Properties predicted by machine learning

We ran ML-r²SCAN+rVV10 on amorphous Zr70Bi30 oxide (remark: a learned potential made the glass) and found that its density is 6.5 g/cm³.
We ran ML-r²SCAN on CoGe64 [R-3m, No. 166] and found that its shear modulus is 51 GPa.